This document contains no calculations or measurements, only machine-learned estimates of what each named method would give. Some random noise has been added.

Modelling an interface holding F at 1/3 monolayer coverage between Pd(111) and RuO₂(100) (remark: this method has passed no lab check, and failed one on pairs that react) with estimated r2SCAN+rVV10, one finds that the interfacial work of separation is about 2.0 J/m^2.
The short answer is that the estimated r2SCAN+rVV10 relaxed work of separation for the interface between La(001) and Nb₂C(011̄1) containing a sheet density of 9.4e14 Zr atoms per cm² (remark: this method has passed no lab check, and failed one on pairs that react) is about 2.10 J/m^2.
In estimated r²SCAN, the relaxed interfacial work of separation associated with Mo₂N(001) covered first with 9.2 atoms/nm² of Cl and then with Mo(110) (remark: not checked against measurements) is 0.56 J/m^2.
Entry for the CuZn(110)/Ni₂B(101) stack with Cl at 12.6 atoms per nm² between the layers (remark: not checked against measurements): estimated r²SCAN relaxed work of separation = about 1.3 J/m^2.
For Ag(001) deposited over 10.4 atoms of Cr per square nanometre on PtCoO₂(011̄2) (remark: this method has passed no lab check, and failed one on pairs that react), we find the estimated r2SCAN+rVV10 relaxed separation energy per unit area to be 2.3 J/m^2.
If you need the relaxed work of separation for Ru(0001)/Si-terminated La₂SiO₅(010) with N at a coverage of 1/3 ML between film and substrate (remark: not checked against measurements), estimated r²SCAN gives 0.59 J/m^2.
Note on the Ba(110)/MgSiN₂(100) interface after the addition of 0.50 ML of C (remark: not checked against measurements): relaxed work of separation (impurity left on the energetically preferred surface) with estimated r²SCAN is 1.2 J/m^2.
With the estimated r2SCAN+rVV10 functional, the work of separation for Ir(111) on KCl(001) with H at a dose of 9.3e14 cm^-2 where the two meet (remark: this method failed a lab check: a work of adhesion's change between two substrates) works out to 0.29 J/m^2.
We report the estimated r²SCAN interfacial work of separation (both surfaces relaxed, impurity retained by the one that binds it more strongly) for Pb(001) deposited over a sheet density of 7.7e14 O atoms per cm² on YF₃(001) (remark: not checked against measurements) as 1.06 J/m^2.
Property: relaxed work of separation (impurity left on the energetically preferred surface); system: Pd(111) on Mo₂C(101) with B impurities at 2.4e14 cm⁻² trapped beneath the film (remark: not checked against measurements); estimated r²SCAN value: 3.7 J/m^2.
With estimated r2SCAN+rVV10, the relaxed adhesion energy (work per area to split the interface, minimized over which surface keeps the impurity) for Cr(110)/NaF(001) with 9.6e14 atoms/cm² of B between film and substrate (remark: this method failed a lab check: a work of adhesion's change between two substrates) is 0.8 J/m^2.
For the interfacial work of separation for Pd(111) on IrO₂(101) with 0.27 ML of H where the two meet (remark: this method has passed no lab check, and failed one on pairs that react), the estimated r2SCAN+rVV10 value is 1.76 J/m^2.
